formula	theory	remark	gravimetric density [g/cc]
glassy Sn₂₃.₃In₄.₅Ga₃.₈Si₃.₁O₆₅.₃	ML-r2SCAN+rVV10	a learned potential made the glass	6.15
amorphous B71P16Mo13 oxide	ML-r2SCAN+rVV10	a learned potential made the glass	2.56
amorphous As50Ge50 oxide	ML-r2SCAN+rVV10	a learned potential made the glass	3.92
glassy Hf₁₇.₉Ti₁₂.₉Al₃O₆₆.₂	ML-r2SCAN+rVV10	a learned potential made the glass	7.03
melt-quenched amorphous WPbSn (atomic ratio W:Pb:Sn = 51:28:21)	ML-r2SCAN+rVV10	a learned potential made the glass	12.18
amorphous Zr35Hf27Ta22Si16 oxide	ML-r2SCAN+rVV10	a learned potential made the glass	6.56
glassy GaTeS (atomic ratio Ga:Te:S = 49:30:21)	ML-r2SCAN+rVV10	a learned potential made the glass	4.83
glassy SnSbSeS (atomic ratio Sn:Sb:Se:S = 18:9:24:49)	ML-r2SCAN+rVV10	a learned potential made the glass	3.96
glassy Ti₂₆Ge₅Hf₂.₃O₆₆.₇	ML-r2SCAN+rVV10	a learned potential made the glass	4.40
glassy GaTeSe (atomic ratio Ga:Te:Se = 3:86:11)	ML-r2SCAN+rVV10	a learned potential made the glass	5.61
amorphous Si32Al32Ir20Te16 oxide	ML-r2SCAN+rVV10	a learned potential made the glass	4.14
glassy Al₂₂.₉Mg₁₅.₇Si₃.₈O₅₇.₆	ML-r2SCAN+rVV10	a learned potential made the glass	2.98
glassy InGeSeS (atomic ratio In:Ge:Se:S = 23:12:31:34)	ML-r2SCAN+rVV10	a learned potential made the glass	4.36
glassy MoGe (atomic ratio Mo:Ge = 23:77)	ML-DFT-r2SCAN	a learned potential made the glass	6.56
glassy Hf₁₅.₂Si₁₀.₉Al₁₀.₂O₅₆.₁N₇.₆	ML-r2SCAN+rVV10	a learned potential made the glass	5.89
glassy Nb₂₇.₁Zr₁.₇O₇₁.₂	ML-r2SCAN+rVV10	a learned potential made the glass	4.20